Surrogate-model predictions

| crystal | method | remark | work of separation (WoS) [J m⁻²] |
|---|---|---|---|
| Ca₄Bi₂O (001) grown on InSe (0001) [P6̄m2] | ML-r2SCAN+rVV10 | - | 0.35 |
| Y₃Ge₄ (001) grown on Ge₂ON₂ (100) | ML-r2SCAN+rVV10 | this method failed a lab check: work of separation | 3.22 |
| Hf₃Ge (100) grown on LiCl (100) | ML-r2SCAN+rVV10 | this method failed a lab check: work of separation | 0.71 |
| NbPd₃ (001) grown on HoTe (100) | ML-r2SCAN+rVV10 | - | 2.48 |
| P42/mnm MgH2(110) on F-43m InAs(110) | ML-r2SCAN+rVV10 | - | 0.77 |
| Mo₂GaC (0001) grown on PrScO₃ (100) | ML-r2SCAN+rVV10 | this method failed a lab check: work of separation | 2.24 |
| tetragonal BaTiO₃ (100) grown on Sb₂Se₃ (101) | ML-r2SCAN+rVV10 | - | 0.5 |
| NbSi₂ (101̄0) grown on TbAsO₄ (110) | ML-r2SCAN+rVV10 | this method failed a lab check: work of separation | 1.55 |